Machine-learning estimates, not calculations

[surrogate HSE] 4H-SiC in P63mc, Cl on C's site next to O on Si's site: pairing energy (energy cost of separating the pair) for (Cl_C-O_Si)^{+1} formed from Cl_C^{+1} + O_Si^{0} = 4.27 eV
[ML-predicted HSE] diamond cubic Si in Fd-3m, Pt on Si's site next to interstitial Fe: pairing energy (energy cost of separating the pair) for Fermi level in the middle of the gap = 0.83 eV
[estimated HSE] theta-Al2O3, Na_Al-Si_Al pair: pairing energy (energy cost of separating the pair) for (Na_Al-Si_Al)^{-1} formed from Na_Al^{-2} + Si_Al^{+1} = 1.21 eV